## a-Te<sub>60</sub>Se<sub>40</sub>
ML-r²SCAN+D3 results
remark: a learned potential made the glass
predicted gap without tail states: 0.96 eV

## Al<sub>2</sub>HfN<sub>3</sub> in P4<sub>2</sub>/mmc, #131
ML-r2SCAN results
plasma frequency: 4.86 eV

## LiCrHfSe<sub>4</sub>(110) slab in P4<sub>1</sub>22, #91
ML-r2SCAN results
ionization potential: 5.60 eV

## HfNbN in F-43m, #216
ML-r2SCAN results
resistivity at 300 K: 28.6 μΩ cm

## Ta<sub>4</sub>C<sub>2</sub>Bi in R-3m, #166
ML-r2SCAN results
predicted band gap: 0.00 eV

## Pnma CaZrO<sub>3</sub>(010) deposited on Pnnm OsP<sub>2</sub>(101)
ML-r²SCAN+rVV10 results
remark: this method failed a lab check
work of separation: 1.74 J/m²

## ScAuZn<sub>4</sub> in I-4m2, #119
ML-r2SCAN results
bulk modulus: 104 GPa

## In0.8125Ga0.1875As0.4375P0.5625/ZnSe on ZnSe(110)
ML-HSE06 + SOC results
remark: this method failed a lab check
hole barrier from the first layer into the second: 0.96 eV

## Rb<sub>2</sub>Bi<sub>2</sub>Si<sub>3</sub>O<sub>12</sub>(211) slab in P2<sub>1</sub>3, #198
ML-r²SCAN+rVV10 results
surface energy: 1.18 J/m²

## Ba4Sr5 in Pmmn
ML-r2SCAN results
plasma frequency: 1.39 eV

## amorphous 86.5HfO<sub>2</sub>-8.1La<sub>2</sub>O<sub>3</sub>-5.4SiO<sub>2</sub> (mol%)
ML-r2SCAN results
remark: a learned potential made the glass
static dielectric constant: 19.2

## P-3m1 Pr2O2S(01-11) on Pa-3 PtAs2(100)
ML-r²SCAN+rVV10 with HSE06 band edges results
remark: 4f levels left out
valence offset (film less substrate): -1.64 eV

## Ba<sub>2</sub>MgTeO<sub>6</sub> in P-3m1, #164, vacant O site, in the growth that favours it most
ML-r²SCAN with HSE06 band edges results
remark: further charges may be stable
formation energy with Fermi level in mid gap: 1.33 eV

## ZrWRe<sub>2</sub>C<sub>3</sub>(01-12) slab in P3m1, #156
ML-r2SCAN results
surface energy: 2.64 J/m²

## La<sub>2</sub>HoAlS<sub>8</sub> in P-4m2, #115
ML-HSE06 results
remark: 4f levels left out
predicted band gap: 1.63 eV

## Zr<sub>2</sub>Ag<sub>12</sub>P<sub>7</sub>(11-21) slab in P-6, #174
ML-RPBE results
adsorption energy of CO by RPBE: -0.70 eV

## a-Si<sub>66</sub>N<sub>24</sub>H<sub>10</sub> (ρ = 2.211 g/cm³)
ML-r²SCAN+rVV10 results
remark: a learned potential made the glass
Young's modulus: 111 GPa

## C10H8O5 in P-1, (110) surface
ML-r²SCAN+rVV10 results
surface energy: 0.17 J/m²

## amorphous Ag73Ga19Si8 oxide
ML-r2SCAN results
remark: a learned potential made the glass
static dielectric constant: 14.8

## BeAl<sub>2</sub>Te<sub>4</sub> in I-4, #82
ML-r2SCAN results
hole mass: 0.60 m_e

## HfSb<sub>2</sub>O(011) slab in Pnna, #52
ML-r²SCAN+rVV10 results
work function: 4.47 eV

## amorphous 48In<sub>2</sub>O<sub>3</sub>-26Al<sub>2</sub>O<sub>3</sub>-26Ga<sub>2</sub>O<sub>3</sub> (mol%)
ML-r²SCAN+rVV10 results
remark: a learned potential made the glass
formation energy: -2.20 eV/atom

## a-Ge<sub>25</sub>Te<sub>45</sub>Si<sub>30</sub>
ML-r2SCAN results
remark: a learned potential made the glass
static dielectric constant: 16.4

## BaAlO3 in Pnma
ML-r²SCAN, quasi-harmonic to first order results
mean linear thermal expansion at 300 K by r2SCAN: 10.9 10⁻⁶/K

## Mg<sub>5</sub>SSe<sub>4</sub> in I4/mmm, #139
ML-r2SCAN results
bulk modulus: 67 GPa

## a-Sb<sub>29</sub>Ga<sub>3</sub>S<sub>68</sub>
an ML model of a learned potential results
density: 3.72 g/cm³

## crystalline ZrN in contact with a-HfSiO<sub>4</sub>, with 2 O/nm² at the interface
ML-r2SCAN results
remark: a learned potential made the glass; this method failed a lab check
effective work function: 4.17 eV

## Ca<sub>3</sub>Pt in contact with a-SiO<sub>2</sub>
ML-r2SCAN results
remark: a learned potential made the glass
unrelaxed work of separation: 2.49 J/m²

## P6<sub>3</sub>/mmc Cr<sub>2</sub>AlC(10-10)/F-43m ZnSe(110)
ML-r²SCAN+rVV10 with HSE06 band edges results
remark: this method failed a lab check
electron barrier: 0.60 eV

## Pnma LaBO3(101) on C2/c GdNbO4(110)
ML-r²SCAN+rVV10 results
remark: this method failed a lab check
work of separation: 1.67 J/m²

## CuInZrSe<sub>3</sub> in Cmcm, #63, Ge replacing Zr
ML-HSE06 results
remark: further charges may be stable
transition level above valence band (+1/0): 0.01 eV

## CaZnTeSe in R3m, #160
ML-r²SCAN+rVV10 results
mean lattice thermal conductivity with one isotope of each element at 300 K by the Boltzmann equation in r2SCAN: 2.98 W/(m K)